| formula | symmetry | case | method | defect formation energy E_form of a closely spaced antisite pair [eV] |
|---|---|---|---|---|
| Ag3SbSe4 | Pmn21 | pair of Sb_Se and Se_Sb antisite defects, charge: 0 | ML-r²SCAN | 2.22 |
| Sr3MoO6 | Cmc21 | pair of Mo_O and O_Mo antisite defects, charge: 0 | ML-r²SCAN | 8.30 |
| AlAg2Ge3 | P4/m | pair of Ag_Al and Al_Ag antisite defects, charge: 0 | ML-r²SCAN | 0.31 |
| Mg15Hf | P-6m2 | Hf and Mg on each other's sites, charge: 0 | ML-r²SCAN | 0.26 |
| Cu2ZnSiS4 | I-42m | pair of Zn_Cu and Cu_Zn antisite defects, charge: 0 | ML-r²SCAN | 0.31 |
| ScAgGe | P63mc | Ag and Ge on each other's sites, charge: 0 | ML-r²SCAN | 1.76 |
| Ta2Te2O11 | R-3m | Ta and Te on each other's sites, charge: 0 | ML-r²SCAN+rVV10 | 0.87 |
| As3Pt5 | P4/mmm | pair of As_Pt and Pt_As antisite defects, charge: 0 | ML-r²SCAN | 1.76 |
| Zr3TiMo8O32 | C2 | pair of Zr_Mo and Mo_Zr antisite defects, charge: 0 | ML-r²SCAN | 2.53 |
| Cu2GaAlSeS3 | P1 | Ga and S on each other's sites, charge: 0 | ML-r²SCAN+rVV10 | 4.27 |
| MnCu7 | Fm-3m | pair of Cu_Mn and Mn_Cu antisite defects, charge: 0 | ML-r²SCAN | -0.23 |
| C10H8O4 | C2/c | C and H on each other's sites, charge: 0 | ML-r²SCAN | 1.14 |